Crystal & Method & Remark & Work of separation [J/m²] \\
\hline
Fm-3m HfO2(111) on P2/c InTaO4(010) & ML-r2SCAN+rVV10 & this method failed a lab check & 1.8 \\